Machine-learning estimates, not calculations

Task: estimate the estimated r2SCAN+rVV10 result for the Pb (111)/NdSe (100) interface.
Answer: ideal work of separation 0.91 J m⁻²

Task: estimate the estimated r2SCAN+rVV10 result for the SrSn (010)/ScAl3 (111) interface.
Answer: ideal work of separation 1.12 J m⁻²

Task: estimate the estimated r2SCAN+rVV10 result for I4/m Ba2CaWO6(112) on Pmmn CrSBr(001).
Answer: ideal work of separation 0.39 J m⁻²

Q: What does estimated r2SCAN+rVV10 give for the MnPd (001)/Si (100) interface (remark: this method failed a lab check: work of separation)?
A: The ideal work of separation is 4.09 J m⁻².

Task: estimate the estimated r2SCAN+rVV10 result for Pm-3m ThRh3(110) on Pnma Sb2Se3(101) (remark: this method failed a lab check: work of separation).
Answer: ideal work of separation 2.77 J m⁻²

Q: What does estimated r2SCAN+rVV10 give for the KBr (100)/HfO2 (010) (Pbca) interface?
A: The ideal work of separation is 0.56 J m⁻².

Q: What does estimated r2SCAN+rVV10 give for the GaAs (100)/CaHBr (001) interface?
A: The ideal work of separation is 0.33 J m⁻².

Task: estimate the estimated r2SCAN+rVV10 result for the CaPtO3 (011)/AlNbO4 (110) interface.
Answer: ideal work of separation 1.51 J m⁻²

Q: What does estimated r2SCAN+rVV10 give for P42/ncm AuBr(001) on Pnnm OsSb2(101)?
A: The ideal work of separation is 0.41 J m⁻².

Task: estimate the estimated r2SCAN+rVV10 result for F-43m BeSe(111)A on Pnma Cd2GeAs4(100).
Answer: ideal work of separation 0.77 J m⁻²

Q: What does estimated r2SCAN+rVV10 give for the Mo3Ga (100)/CdBr2 (0001) interface (remark: this method failed a lab check: work of separation)?
A: The ideal work of separation is 0.59 J m⁻².

Task: estimate the estimated r2SCAN+rVV10 result for the Pt3Si (110)/Cd (0001) interface.
Answer: ideal work of separation 2.22 J m⁻²

Q: What does estimated r2SCAN+rVV10 give for Cmcm CrB(111) on Pcca BiGaO3(100) (remark: this method failed a lab check: work of separation)?
A: The ideal work of separation is 1.72 J m⁻².

Q: What does estimated r2SCAN+rVV10 give for Cmcm ZrSi(001) on P-3m1 Ag2F(01-11)?
A: The ideal work of separation is 2.3 J m⁻².

Q: What does estimated r2SCAN+rVV10 give for the Cu3TaS4 (100)/FeS2 (100) interface?
A: The ideal work of separation is 0.98 J m⁻².

Q: What does estimated r2SCAN+rVV10 give for the MoC (10-11)/Co2Si (100) interface?
A: The ideal work of separation is 5.14 J m⁻².

Q: What does estimated r2SCAN+rVV10 give for Nb(110) on YTaO4(−111) (M′-fergusonite structure) (remark: this method failed a lab check: a work of adhesion's change between two substrates)?
A: The ideal work of separation is 1.85 J m⁻².

Task: estimate the estimated r2SCAN+rVV10 result for the BAs (100)/MgSe2 (100) interface.
Answer: ideal work of separation 1.08 J m⁻²

Task: estimate the estimated r2SCAN+rVV10 result for I4/mmm In(110) on R-3c NdAlO3(01-12) (remark: this method failed a lab check: work of separation).
Answer: ideal work of separation 0.92 J m⁻²

Q: What does estimated r2SCAN+rVV10 give for the NiS (11-20)/hexagonal Co (10-10) interface?
A: The ideal work of separation is 2.86 J m⁻².

Q: What does estimated r2SCAN+rVV10 give for the Pt (100)/BaWO4 (101) interface (remark: this method failed a lab check: work of separation)?
A: The ideal work of separation is 0.64 J m⁻².

Task: estimate the estimated r2SCAN+rVV10 result for the V3Si (110)/BaS3 (001) interface (remark: this method failed a lab check: work of separation).
Answer: ideal work of separation 3.71 J m⁻²

Q: What does estimated r2SCAN+rVV10 give for the Co2FeSi (110)/Al (110) interface?
A: The ideal work of separation is 3.44 J m⁻².

Q: What does estimated r2SCAN+rVV10 give for P63mc ZnS(10-10) [4H polytype] on C2221 Y3TaO7(110)?
A: The ideal work of separation is 1.05 J m⁻².